| formula | space group | theory | hole DOS mass m_dh [m_0] |
|---|---|---|---|
| monoclinic Cs₂Rb₃KBr₆ | C2/m | ML-r2SCAN+rVV10 | 7.4 |
| monoclinic KYGeO₄ | P2₁ | ML-r2SCAN+rVV10 | 7.2 |
| orthorhombic Mg₂CdSbP | Cmc2₁ | ML-r2SCAN+rVV10 | 0.66 |
| orthorhombic Rb₂PdBi₂ | Cmcm | ML-r2SCAN+rVV10 | 4.0 |
| tetragonal SrBi₂Te₂F₄ | I4/mmm | ML-r2SCAN meta-GGA | 1.57 |
| C2H6N4O4AsK | Fdd2 | ML-r2SCAN+rVV10 | 14.5 |
| trigonal Sr₃Pb₂TiO₉ | P3̄m1 | ML-r2SCAN meta-GGA | 4.0 |
| triclinic CsY(SeO₃)Br₂ | P1̄ | ML-r2SCAN meta-GGA | 10.3 |
| monoclinic Rb₄U₃O₈(PO₄)₂ | P2₁/c | ML-r2SCAN meta-GGA | 9.7 |
| trigonal ZnScHO₂ | P3₂21 | ML-r2SCAN meta-GGA | 3.26 |
| trigonal NaPtIO₆ | P3̄1c | ML-r2SCAN meta-GGA | 14.6 |
| tetragonal Ra₂HfS₄ | I4/mmm | ML-r2SCAN+rVV10 | 3.02 |
| triclinic Ra₂FeSbSe₅ | P1̄ | ML-r2SCAN+rVV10 | 5.4 |
| C11H9NO4 | P21 | ML-r2SCAN+rVV10 | 9.4 |
| CuC4AuH3I | P-1 | ML-r2SCAN+rVV10 | 2.97 |
| S15H11ClLiSb3O4 | P-1 | ML-r2SCAN+rVV10 | 6.5 |
| triclinic Pb₄TiGe₃O₁₂ | P1̄ | ML-r2SCAN meta-GGA | 2.84 |
| triclinic Cs₂HgB₉Se₉ | P1̄ | ML-r2SCAN meta-GGA | 3.51 |
| C10H28Cl2P2O2S2 | P-1 | ML-r2SCAN+rVV10 | 10.2 |
| rhombohedral C₁₂H₂₄Co₂F₈GdNa₅O₂₁ | R32 | ML-r2SCAN+rVV10 | 16.3 |
| KSb2O4 | P-1 | ML-r2SCAN+rVV10 | 4.0 |
| orthorhombic bismuth oxychloride | Pnma | ML-r2SCAN+rVV10 | 4.7 |
| rhombohedral ZnSnAsP | R3m | ML-r2SCAN meta-GGA | 0.76 |
| tetragonal Na₄Ca₂TiC₃O₁₂ | I4̄m2 | ML-r2SCAN meta-GGA | 8.1 |